| Formula | Space group | Case | Theory | Remark | Result |
|---|---|---|---|---|---|
| LiAgBi3Pd3 | Pmma | - | ML-r2SCAN+rVV10 | - | modulus of rigidity 19.9 GPa |
| Zn(0001) on an AlF$_3$(01$\bar{1}$2) substrate | - | - | ML-r2SCAN+rVV10 with HSE06 band edges | - | Φ$_{Bn}$ 1.48 eV |
| tetragonal NbAuAl$_2$ | P4/mmm | (110)-oriented surface | ML-r2SCAN | - | work function 4.34 eV |
| a-Zr$_{0.9}$Ta$_{0.1}$O$_{2.05}$/single-layer MoSe$_2$ | - | - | ML-r2SCAN with hybrid band edges | a learned potential made the glass; this method failed a lab check | conduction band lineup (Zr$_{0.9}$Ta$_{0.1}$O$_{2.05}$ measured from MoSe$_2$) 1.34 eV |
| amorphous Mg86P14 | - | - | ML-r2SCAN | a learned potential made the glass; the modulus is about 15% above a fully relaxed glass's | Young's modulus of elasticity 45.8 GPa |
| monolayer PdS2 on IrO2(110) | - | - | ML-r2SCAN+rVV10 with HSE06 band edges | this method failed a lab check | Φ$_{Bn}$ 1.14 eV |
| interface of β-Al$_{1.25}$In$_{0.5}$Ga$_{0.25}$O$_3$ with β-(Al$_x$Ga$_{1-x}$)$_2$O$_3$ (x = 0.375) on a (001) β-Ga$_2$O$_3$ substrate | - | - | an ML model of a dielectric-dependent hybrid + spin-orbit coupling | this method failed a lab check | valence band lineup (β-Al$_{1.25}$In$_{0.5}$Ga$_{0.25}$O$_3$ measured from β-Al$_{0.75}$Ga$_{1.25}$O$_3$) -0.05 eV |
| tetragonal SrScZrPt$_2$ | I$\bar{4}$m2 | - | ML-r2SCAN | - | ΔE$_f$ -0.97 eV/atom |
| a-B$_{0.35}$Si$_{0.29}$Al$_{0.29}$La$_{0.07}$O$_{0.84}$N$_{0.54}$ | - | - | ML-r2SCAN+rVV10 | a learned potential made the glass | ΔE$_{form}$ -2.20 eV/atom |
| a-Al$_{0.8}$In$_{0.2}$O$_{1.29}$N$_{0.14}$/4H-SiC | - | - | ML-r2SCAN with hybrid band edges | a learned potential made the glass; this method failed a lab check | conduction band lineup (Al$_{0.8}$In$_{0.2}$O$_{1.29}$N$_{0.14}$ measured from 4H-SiC) -0.60 eV |
| tetragonal ordered Sr$_{0.75}$Ca$_{0.25}$CoAs | I4/mmm | - | ML-r2SCAN | - | plasma frequency ω$_p$ 2.08 eV |
| monoclinic Li$_2$CdPd$_2$O$_6$ | P2$_1$/c | - | ML-HSE06 | - | predicted band gap E$_g$ 2.60 eV |
| interface of SrHfO$_3$ with SrSnO$_3$ on a (001) SrTiO$_3$ substrate | - | - | an ML model of a dielectric-dependent hybrid + spin-orbit coupling | this method failed a lab check | conduction band lineup (SrSnO$_3$ measured from SrHfO$_3$) -2.03 eV |
| FrSr₂IO₆ | R3, #146 | - | ML-r2SCAN | - | static ε$_r$ 9.6 |
| hexagonal Ca$_6$Mn$_2$As$_2$Se$_5$ | P6$_3$/mmc | - | ML-r2SCAN | - | r2SCAN-calculated ε$_{inf}$ 6.49 |
| interface of Si$_{1-x}$Ge$_x$ (x = 0.96875) with Cd$_x$Mg$_{1-x}$Te (x = 0.125) on a (001) ZnSe substrate | - | - | ML-HSE06 + spin-orbit coupling | this method failed a lab check | conduction band lineup (Cd$_{0.125}$Mg$_{0.875}$Te measured from Si$_{0.03125}$Ge$_{0.96875}$) 0.31 eV |
| a-Ga$_{22}$Ge$_{31}$Se$_{15}$S$_{32}$ (at.%) | - | - | ML-r2SCAN+rVV10 | a learned potential made the glass | ΔE$_{form}$ -0.33 eV/atom |
| trigonal Sr$_2$LiCrP$_4$Se$_{12}$ | P321 | - | ML-r2SCAN+rVV10 | - | modulus of rigidity 14.5 GPa |
| Cu2O | Pbcm | (111) surface | ML-r2SCAN+U+rVV10 | - | E$_{vac}$ − E$_{VBM}$ 5.24 eV |
| YMgGe | I4/mmm | - | ML-r2SCAN | - | compression modulus 71 GPa |
| BaO | Fm-3m | Y on Ba's site | ML-r2SCAN with HSE06 band edges | further charges may be stable | (1+/0) level relative to the valence band maximum 3.32 eV |
| Ge3N4 | P31c | - | ML-r2SCAN | without LO-TO splitting | highest phonon wavenumber at q = 0 (without LO–TO splitting) 938 1/cm |
| rhombohedral Tb$_2$Sn$_4$P$_2$Se$_{15}$ | R$\bar{3}$ | - | ML-HSE06 | - | electronic contribution to the dielectric constant 7.87 |
| amorphous Fe$_{79}$Cr$_7$B$_{14}$ alloy (at.%) | - | - | ML-r2SCAN | a learned potential made the glass | ΔE$_{form}$ 0.12 eV/atom |
| tetragonal ZnAl$_2$SiAs$_4$ | I$\bar{4}$2m | - | ML-r2SCAN+rVV10 | - | direction-averaged coefficient of linear thermal expansion (CLTE) at 300 K 5.1 10⁻⁶/K |
| monoclinic In$_3$Ir$_5$S$_{12}$ | Cc | - | ML-r2SCAN+rVV10 | - | isotropic average of the lattice thermal conductivity tensor at 300 K without isotopic disorder (phonon Boltzmann equation, r2SCAN meta-GGA) 8.2 W/(m·K) |
| a-La$_2$O$_3$–SiO$_2$ (50.4 mol% La$_2$O$_3$, 49.6 mol% SiO$_2$) | - | - | ML-r2SCAN | a learned potential made the glass | static relative permittivity 18.3 |
| orthorhombic SrAg$_2$GeS$_4$ | I222 | V$_\text{Ag}$ defect | ML-DD-RSH-CAM | further charges may be stable | (0/1−) level relative to the valence band maximum 0.03 eV |
| interface of In$_{0.5}$Al$_{0.5}$As$_{0.875}$P$_{0.125}$ with AlAs$_{1-x}$Sb$_x$ (x = 0.5625) on a (001) GaSb substrate | - | - | ML-HSE06 + spin-orbit coupling | this method failed a lab check | conduction band lineup (AlAs$_{0.4375}$Sb$_{0.5625}$ measured from In$_{0.5}$Al$_{0.5}$As$_{0.875}$P$_{0.125}$) 0.45 eV |
| orthorhombic Ti$_2$AlSn$_3$ | Cmcm | - | ML-r2SCAN | - | predicted band gap E$_g$ 0.00 eV |
| bilayer HfSiTe3 | - | - | ML-r2SCAN+rVV10 | this method failed a lab check | reversible work of separation per unit interface area 0.304 J/m^2 |
| Fm-3m RbBr(110) on Fd-3m La2Zr2O7(110) | - | - | ML-r2SCAN+rVV10 with HSE06 band edges | - | valence band lineup (RbBr measured from La$_2$Zr$_2$O$_7$) -0.02 eV |